Estimates, from a fitted model

Columns: ML-estimated longitudinal sound velocity [km/s]; ML-estimated formation enthalpy [eV/atom]; ML-estimated bulk modulus [GPa]; ML-estimated θ_D [K]; ML-estimated highest zone-center phonon frequency [cm⁻¹]
KBr0.98Cl0.02: 3.08 -2.1 15 170 124
Sc2TeSi2O10: 8.0 -2.9 170 628 965
Cu2.87Ag0.13SbSe4: 3.91 -0.22 62 234 220
SiC2O4: 4.86 -1.7 18 310 1850
VCoGe: 5.9 -0.35 170 460 325
Na0.99Ca0.032Al0.968Mg0.01Si2O6: 8.7 -3.2 140 769 1112
Si0.97Ge0.03C1.017B0.015: 11.8 -0.32 210 1063 901
Hg0.9P0.1: 1.93 0.02 34 80.3 215
AsCaH5Se6: 2.87 -0.39 18 182 1728
Ti2PRh: 6.6 -1.1 180 418 411
CaMg2P2: 7.0 -1.1 58 470 321
Mg2LiInS4 (I-42m): 5.1 -1.4 49 321 382
AlTi3AsFe: 6.6 -0.65 150 451 408
Y0.91Er0.09: 3.98 -0.09 41 226 154
DyTe4P2: 3.11 -0.53 35 186 321
MgO0.98Sc0.02: 9.7 -3.1 160 941 448